## BiTa3O9 (P21/m), neutral Ta vacancy, Ta-rich
ML-r2SCAN results
defect formation enthalpy ΔH<sub>f</sub>: 15.0 eV